## orthorhombic La4N3S10 (Cmce, No. 64), neutral La vacancy, La-rich
ML-r²SCAN+U results
formation enthalpy: 8.0 eV

## rhombohedral CdGaSbSe (R3m, No. 160)
ML-r²SCAN+rVV10 results
average electron effective mass: 0.07 m0

## monoclinic niobium(V) oxide (Nb2O5) (C2/c, No. 15), interstitial H atom
ML-r²SCAN with HSE06 band edges results
remark: further charges may be stable
ε(0/+) − Ev: 3.7 eV

## orthorhombic Sc8Si2Te2As5Se8 (Cmc21, No. 36)
ML-r2SCAN results
formation enthalpy: -1.4 eV/atom

## amorphous Se92Ta8 oxide
an ML model of a learned potential results
mass density: 4.0 g/cm^3

## glassy SiAlCaOx (Si:Al:Ca = 65:27:8)
ML-r²SCAN with HSE06's shift results
remark: a learned potential made the glass; this method failed a lab check
predicted optical band gap (Tauc): 6.8 eV

## hexagonal SrZnSi (P63/mmc, No. 194), one silicon and one zinc atom with their lattice sites swapped, charge: 0
ML-r2SCAN results
energy cost of swapping two nearby atoms: 0.9 eV

## (01-11)-oriented trigonal SrPt6B4 surface (P-3m1, No. 164)
ML-r2SCAN results
E_vac − EF: 4.3 eV

## (010)-oriented orthorhombic Mg3Fe2F7 surface (Cmc21, No. 36), from the bulk band edges
ML-r²SCAN+U results
IP: 4.3 eV

## tetragonal CuCa14NiO16 (P4/mmm, No. 123)
ML-r²SCAN+U and HSE06 results
static k value: 17

## monoclinic Fe3Rh2TeS12 (Cm, No. 8)
ML-r2SCAN results
formation enthalpy: -0.4 eV/atom

## triclinic BaVF6 (P-1, No. 2)
ML-r²SCAN+U results
hole eff. mass: 22 m0